BaAl4As2P4 (C2) by ML-r2SCAN -> largest longitudinal e 0.2 C/m²
tetragonal PtHfO4 (I41md) by ML-r2SCAN -> mean longitudinal polar phonon 55 meV
orthorhombic MoNiCo (Imm2) by ML-r2SCAN -> bulk over shear modulus 2.3
trigonal KCoGeF6 (P312) by ML-r2SCAN+U and HSE06 -> largest longitudinal e 0.1 C/m²
Al4Ga4Cu3SeCl7F21 (R3) by ML-r2SCAN -> ionic permittivity 3.8
Ce4Hf3C3N3 (Cmm2) by ML-r2SCAN -> cohesive energy with spin-orbit coupling 6.6 eV/atom
tetragonal Fe4AsP4O18 (I-4) by ML-r2SCAN+U -> electron mass (along c) 17 m_e
RhAu4Zn4 (I4/mmm) by ML-r2SCAN -> formation energy with spin-orbit coupling -0.2 eV/atom
Ca4Hf3TiO12 (I4mm) by ML-r2SCAN+rVV10 -> distance to the next conduction band 0.1 eV
triclinic Rh2MoAg (P-1) by ML-r2SCAN -> lead of parallel spins over the best other order 0 meV per magnetic atom
tetragonal Li4Mg2Sc2FePt6 (I4/mmm), (110)-oriented surface by ML-r2SCAN -> tensile surface stress averaged over directions 1.4 N/m
tetragonal Ba10Si6F (I-42m) by ML-r2SCAN -> elastic constant (C11) 51 GPa